Properties predicted by machine learning for materials that may not exist (not calculations).

Fe₂ZrCl₈ [C2/m, monoclinic]
functional: ML-r2SCAN+U+rVV10
hole mass: 16.0 m_0

Na3IO4 [Pmn21]
functional: ML-r2SCAN
hole mass: 5.9 m_0

PbZrO₃ [Pba2, orthorhombic]
functional: ML-r2SCAN
hole mass: 0.86 m_0

MgCdTe₂ [R3m, rhombohedral]
functional: ML-r2SCAN+rVV10
hole mass: 0.75 m_0